formula  space group  system  method  remark  result
cubic TaN (100) contact to SnWO4 (010)  -  -  ML-r²SCAN+rVV10 with HSE06 band edges  this method failed a lab check  Schottky barrier to the conduction band 0.0 eV
a-ZnO-PbO-SrO (molar ratio 67:19:14)  -  -  ML-r2SCAN  a learned potential made the glass  ε_s 14
Tl3Ga6GeSe16S3  P-1  temperature: 300  ML-r²SCAN+rVV10  -  isotropic average of the lattice thermal conductivity tensor at 300 K without isotopic disorder (phonon Boltzmann equation, r2SCAN meta-GGA) 0.4 W/m-K
a-SiO2-GeO2-La2O3 (molar ratio 65.6:31.8:2.6)  -  -  ML-r²SCAN+rVV10  a learned potential made the glass  Young's modulus E 59 GPa